Estimates for ideal, clean interfaces

| formula | theory | remark | work of separation [J/m²] |
|---|---|---|---|
| CoSi(111) on a SnS2(0001) substrate | ML-predicted r2SCAN+rVV10 | this method failed a lab check: work of separation | 2 |
| TbTe(100) on a TaB(001) substrate | ML-predicted r2SCAN+rVV10 | - | 2 |
| I4/mcm Fe2B(001) on Fm-3m ScAs(100) | ML-predicted r2SCAN+rVV10 | - | 2.5 |
| Cmcm BaPd(010) on P-3m1 SrMg2Sb2(10-11) | ML-predicted r2SCAN+rVV10 | this method failed a lab check: work of separation | 0.8 |
| Fm-3m Pt(100) on R-3c GaF3(10-14) | ML-predicted r2SCAN+rVV10 | this method failed a lab check: work of separation | 0.7 |
| Cu2SnTe3(101) on a TiGa3(001) substrate | ML-predicted r2SCAN+rVV10 | - | 1.6 |
| Ti5Se4(100) on a Cu(111) substrate | ML-predicted r2SCAN+rVV10 | - | 1.2 |
| PdGe(111) on a WTe2(001) substrate | ML-predicted r2SCAN+rVV10 | - | 1.1 |
| Pm-3m ZrRh3(100) on P4/mbm Hf3Ge2(111) | ML-predicted r2SCAN+rVV10 | - | 5.1 |
| BaAgP(0001) on a RbErS2(0001) substrate | ML-predicted r2SCAN+rVV10 | - | 0.9 |
| interface between Y(0001) and ZrO2(100) (polar orthorhombic hafnia structure) | ML-predicted r2SCAN+rVV10 | this method failed a lab check: a work of adhesion's change between two substrates | 2.5 |
| Nb3B2(100) on a Hf2Si(101) substrate | ML-predicted r2SCAN+rVV10 | - | 4.2 |
| interface between V(110) and BN(0001) (layered boron nitride structure) | ML-predicted r2SCAN+rVV10 | this method failed its lab check | 1.1 |
| LaGaO3(100) on a ZnAl2O4(110) substrate | ML-predicted r2SCAN+rVV10 | - | 3.1 |
| Pt2Si(101) on a Ti2GaC(0001) substrate | ML-predicted r2SCAN+rVV10 | - | 4.4 |
| zinc-blende BN(110) on a SrSb2O6(10-11) substrate | ML-predicted r2SCAN+rVV10 | - | 1.9 |
| BaCu2Se2(100) on a KTaO3(110) substrate | ML-predicted r2SCAN+rVV10 | - | 1.4 |
| YP(100) on a CaH2(011) substrate | ML-predicted r2SCAN+rVV10 | this method failed a lab check: work of separation | 0.9 |
| TiSe(10-10) on a NbGa3(001) substrate | ML-predicted r2SCAN+rVV10 | - | 1.5 |
| Immm Nb3B4(001) on P21/c TaON(100) | ML-predicted r2SCAN+rVV10 | this method failed a lab check: work of separation | 2.7 |
| CoGa(110) on a Na3OCl(100) substrate | ML-predicted r2SCAN+rVV10 | this method failed a lab check: work of separation | 1 |
| Ti3SiC2(10-12) on a CuGaO2(01-12) substrate | ML-predicted r2SCAN+rVV10 | this method failed a lab check: work of separation | 2.1 |
| Ir2Si(001) on a ZrN(100) substrate | ML-predicted r2SCAN+rVV10 | - | 3.1 |
| Sb2Se3(100) on a K2O(111) substrate | ML-predicted r2SCAN+rVV10 | - | 0.3 |
| Cmcm YGe3(021) on Pnma SrCO3(001) | ML-predicted r2SCAN+rVV10 | this method failed a lab check: work of separation | 0.4 |
| NdS(100) on a RhSi(100) substrate | ML-predicted r2SCAN+rVV10 | - | 1.8 |
| Co2FeAl(110) on a Cu2SnS3(010) substrate | ML-predicted r2SCAN+rVV10 | this method failed a lab check: work of separation | 2.1 |
| interface between Ce(001) and N-terminated Ti3AlN(001) (antiperovskite type) | ML-predicted r2SCAN+rVV10 | this method has passed no lab check, and failed one on pairs that react | 2.3 |
| ThIr5(10-10) on a V5Si3(110) substrate | ML-predicted r2SCAN+rVV10 | - | 5.2 |
| LiC(011) on a Bi2OS2(001) substrate | ML-predicted r2SCAN+rVV10 | - | 0.4 |
| CoPt(100) on a LuPO4(100) substrate | ML-predicted r2SCAN+rVV10 | this method failed a lab check: work of separation | 0.7 |
| Ga(001) on a Hf(10-10) substrate | ML-predicted r2SCAN+rVV10 | - | 3.1 |